Estimates, from a fitted model

Table. ML-estimated highest phonon frequency [cm⁻¹].
ErAsO4 | 899
Cu2AsHSe5 | 1078
Rb2LiMnC6N6 | 2124
NaPrSi2O6 | 1060
NaCa2V4IO16 | 967
CsBI4 | 578
Cu2Fe3SO8 | 961
Sr2Fe0.7Ni0.3TeO6 | 758
BaMnH9 | 2015
IOPt3Se3 (R3m) | 507
Li2PtN2 | 694
KMnN2 | 1098
TbBr2F (C2/c) | 359
HgGa2Cl8 | 432
CuAgW2O8 | 952
FeSiAs3O11 | 1088
TiPSe4 | 528
RbLi5Zn8O11 | 660
Nb3Co0.804Fe0.201Se6 | 312
Al3ZrRb2N5 | 835
Tb2CaSe4 | 221
Cd0.21Zn0.79Se | 227
GaCuScO4 | 716
FeCa2Er3H15 | 1609